Estimates from a network trained on simulations for known or invented materials:

At the ML-r2SCAN level, SnGa2CdLa2O9 (R3) shows an estimated gap slope with log volume of -7.56 eV.
According to ML-r²SCAN+rVV10, YCuSnTe3 (Pnma) has an estimated gap slope with log volume of 1.16 eV.
According to ML-r2SCAN, K2ZnNb4O12 (Pm-3m) has an estimated gap slope with log volume of -2.76 eV.
At the ML-r2SCAN level, aluminum niobate (AlNbO4) (P2221) shows an estimated gap slope with log volume of -2.30 eV.